Estimated by a model fitted to DFT

| Compound | Functional | Remark | Work of separation [J/m²] |
|---|---|---|---|
| TiPtSn(110)/Li3NbO4(110) interface | ML-r2SCAN+rVV10 | - | 1.13 |
| Mo3Ge(111)/ZnAl2S4(111) interface | ML-r2SCAN+rVV10 | this method failed a lab check: work of separation | 2.6 |
| TiAl3(001)/NdCd(111) interface | ML-r2SCAN+rVV10 | - | 2.4 |
| RbBr(100)/MgSb2O6(001) interface | ML-r2SCAN+rVV10 | - | 0.82 |
| ScB2(10-11)/ErSb(100) interface | ML-r2SCAN+rVV10 | - | 1.6 |
| BaTiF6(01-12)/ZnP2(001) interface | ML-r2SCAN+rVV10 | - | 0.46 |
| ZrTe(10-10)/Ti5Te4(100) interface | ML-r2SCAN+rVV10 | - | 0.38 |
| P21/c Co2Al9(001) on P63/mmc Ru(10-10) | ML-r2SCAN+rVV10 | - | 4.76 |
| Ibam SiSe2(010) on Pm-3m SrZrO3(100) | ML-r2SCAN+rVV10 | - | 0.42 |
| TmIn3(110)/PtSn2(110) interface | ML-r2SCAN+rVV10 | - | 1.87 |
| La(111) in contact with rutile-structured MgF2(100) | ML-r2SCAN+rVV10 | this method failed a lab check: a work of adhesion's change between two substrates | 0.57 |
| V3Sb(110)/Nb3Al2C(100) interface | ML-r2SCAN+rVV10 | - | 5.29 |
| NbC(100)/PtSb(10-10) interface | ML-r2SCAN+rVV10 | - | 0.99 |
| Ru4Si3(001)/SiSe2(110) interface | ML-r2SCAN+rVV10 | this method failed a lab check: work of separation | 0.8 |
| P63/mmc Ru(0001) on Pmn21 Cu2ZnSiS4(010) | ML-r2SCAN+rVV10 | this method failed a lab check: work of separation | 1.67 |
| Cd(0001)/AlB2-type YSi2(11-20) interface | ML-r2SCAN+rVV10 | - | 1.02 |